Within ML-DFT-r2SCAN, the (100) facet of monoclinic CsSbS2 [#14] is found to have an ionization potential of 4.68 eV.